Q: What does ML-r²SCAN give for Ca2PdAu3 [Pmm2]?
A: The ΔHf is -0.7 eV per atom.